| crystal | space group | case | functional | remark | result |
|---|---|---|---|---|---|
| Sb2O3 | R-3m, rhombohedral | vacancy-mediated O self-diffusion, ion charge: -2, path: the easiest | ML-r2SCAN+rVV10 on a learned potential's paths | - | E_m 0.60 eV |
| Ba3Zr2Bi3 | P6_3/mcm, hexagonal | - | ML-DFT-HSE06 | - | estimated energy band gap 0.00 eV |
| Rh(111) on RuSi(110) (caesium chloride structure) | - | - | ML-r2SCAN+rVV10 | this method failed a lab check | interfacial work of separation 4.65 J/m^2 |
| ZnTe–Hg0.1875Cd0.8125Se heterointerface (substrate: CdTe(001)) | - | - | ML-HSE06 with spin–orbit coupling | this method failed a lab check | conduction band offset (second layer relative to the first layer) -1.30 eV |
| a-S-Si-Sb-Se (37 at.% Si, 17 at.% Sb and 5 at.% Se, balance S) | - | - | ML-r2SCAN+D3 | a learned potential made the glass | estimated band gap excluding tail states 1.81 eV |
| TiNb5Cu4Sn2Te5 | F-43m, cubic | (110) surface plane | ML-r2SCAN+rVV10 | - | surface energy γ 1.13 J/m^2 |
| bilayer CdCl2 | - | - | ML-r2SCAN+rVV10 | this method failed a lab check | work of adhesion 0.181 J/m^2 |
| Bi(0001)–single-layer Sb2Te3 interface | - | - | ML-r2SCAN+rVV10 | - | unrelaxed separation energy per unit area 0.34 J/m^2 |
| a-Ge0.7Ti0.3O2/GaN insulator-semiconductor interface | - | - | ML-r2SCAN with hybrid band edges | a learned potential made the glass; this method failed a lab check | conduction band offset (insulator relative to the semiconductor) 1.35 eV |
| HoY3V4O16 | Pmn21 | at 300 K | ML-DFT-r2SCAN | - | lattice thermal conductivity κ_l in the absence of isotopic disorder 3.9 W m⁻¹ K⁻¹ |
| CsRb2Na2AgI6 | P21/c | - | ML-DFT-HSE06 | - | estimated energy band gap 4.07 eV |
| GdAlO3 | P6_3cm, hexagonal | - | ML-DFT-HSE06 | - | static dielectric constant ε_0 13.1 |
| Ca3Cu2O4Cl2 | I4/mmm, tetragonal | - | ML-DFT-HSE06 | - | electronic dielectric constant 4.06 |
| MoSi2(110)–single-layer SnSe2 interface | - | - | ML-r2SCAN+rVV10 | - | unrelaxed separation energy per unit area 2.28 J/m^2 |
| KZr2N3 | R3m, rhombohedral | (01-18) surface plane | ML-DFT-r2SCAN | - | surface energy γ 1.14 J/m^2 |
| NaKAgTaS4 | C2/c | - | ML-r2SCAN, without spin-orbit coupling, averaged at 300 K, over all directions | - | avg. m_h* 1.89 m_0 |
| TlHgPO4 | P1, triclinic | - | ML-DFT-r2SCAN | - | electronic dielectric constant 3.75 |
| AgGa5Te8 | P-42m, tetragonal | - | ML-r2SCAN+rVV10 | - | r2SCAN-BTE orientationally averaged lattice thermal conductivity at 300 K in the isotopically pure limit 2.66 W m⁻¹ K⁻¹ |
| tetragonal MgF2(100)/wolframite-type ZnWO4(010) junction | - | - | ML-r2SCAN+rVV10 | this method failed a lab check | interfacial work of separation 0.55 J/m^2 |
| CsSrZn3 | Cmcm, orthorhombic | (010) surface plane | ML-DFT-r2SCAN | - | electron work function 1.75 eV |
| ordered CdTe0.75Se0.25 | P-43m, cubic | - | ML-r2SCAN and r2SCAN+rVV10 | - | electronic dielectric constant 7.35 |
| amorphous silicon aluminum niobium oxide (Si0.75Al0.17Nb0.08O1.955) | - | - | ML-r2SCAN with HSE06's shift | a learned potential made the glass; this method failed a lab check | estimated Tauc gap 4.89 eV |
| Sc5Pb3 on β-Ga2O3(-201) | - | - | ML-r2SCAN with HSE06 band edges | this method failed a lab check | n-type barrier height -0.31 eV |
| ordered In0.5Ga0.5P | I-42d, tetragonal | Sn substituting for In | ML-r2SCAN with HSE06 band edges | further charges may be stable | E(+1/0) - E_VBM 1.88 eV |
| KRbBe4F10 | P-1 | - | ML-DFT-r2SCAN | - | average electron effective mass 0.64 m_0 |
| ScB12 on H-terminated diamond(001) | - | - | ML-DFT-r2SCAN | - | γ_int 2.58 J/m^2 |
| SrZr(BO3)2 | R-3c, rhombohedral | (01-12) surface plane | ML-r2SCAN+rVV10 | - | surface energy γ 0.95 J/m^2 |
| RbHgLa2Cl | P4/mmm, tetragonal | - | ML-r2SCAN+rVV10 | - | G 16.0 GPa |
| a-Hf0.9P0.1O2.05/Ge insulator-semiconductor interface | - | - | ML-r2SCAN with hybrid band edges | a learned potential made the glass; this method failed a lab check | conduction band offset (insulator relative to the semiconductor) 2.89 eV |
| amorphous titanium tantalum silicon oxide (Ti0.57Ta0.25Si0.18O2.125) | - | - | ML-r2SCAN with HSE06's shift | a learned potential made the glass; this method failed a lab check | estimated Tauc gap 4.25 eV |
| HgMg3Se4 | P-4m2 | Se on Mg's site | ML-r2SCAN+rVV10 with HSE06 band edges | further charges may be stable | E(0/-1) - E_VBM 1.79 eV |
| Pd(111)/MoO2(−101) | - | - | ML-r2SCAN+rVV10 | this method failed a lab check | interfacial work of separation 1.37 J/m^2 |